Estimated by a model fitted to DFT

Formula	Functional	Interfacial work of separation [J m-2]
trigonal Ba3MgNb2O9 (10-12) covered by cubic RuSe2 (100)	surrogate r²SCAN+rVV10	0.8
Fm-3m Ca(100) on Fm-3m Cu(110)	surrogate r²SCAN+rVV10	2.26